Estimated by a model fitted to DFT

At the estimated r2SCAN+rVV10 level, Bi2SiO5(110)/CdZnTe2(100) [zincblende (110)] shows a work of separation of 0.36 J/m².

According to estimated r2SCAN+rVV10, MgAg(100)/Mo2N(001) has a work of separation of 2.17 J/m².